Estimates, from a fitted model

Table. ML-estimated Debye θ [K].
Fe$_{0.99}$Ag$_{0.01}$, 457
DyAgCu4 (space group F-43m), 273
Sr$_{0.9}$Ca$_{0.1}$Cu$_{1.75}$P$_2$, 323
YbCo$_{1.6}$Rh$_{0.4}$Ge$_2$ (space group I4/mmm), 292
LaSiPd$_3$, 242
YCo$_3$As$_2$, 363
TaSe$_{1.3}$S$_{0.7}$, 202
Zn$_5$GaIr, 308
Y$_2$Pt$_2$In, 228
Ga$_4$Cu$_2$As$_7$O$_{14}$, 316
RbPAl4Sn2, 270
TbAl$_2$Rh$_5$, 356
Cd$_3$Ga$_4$S$_9$, 265
Ca$_2$GaGe$_3$ (space group P6/mmm), 302
BaNbGa, 184
NbIr$_2$Si$_2$, 297
MnNbTaAl$_3$, 402
BaGe$_2$Ir$_2$, 244
B$_2$MoPt$_2$, 303
AuH$_2$C$_3$N, 191
TiNiAs, 385
Sr$_2$CuSe$_{0.14}$W$_{0.86}$O$_6$, 362
LaNi2Zr2C (space group I4/mmm), 280
NbTa$_{0.96}$Dy$_{0.04}$TiVZr (space group Im$\bar{3}$m), 235
Zr2Ni0.9Fe0.1, 227
AlBFe, 674
MgCoTe$_2$, 199
TaSeCl, 209
Ce$_2$Ge$_5$Re$_3$, 268
InTiPd2Sb2 (space group F-43m), 242
V0.02Ta0.98, 252
TbB$_2$Pt$_2$C, 348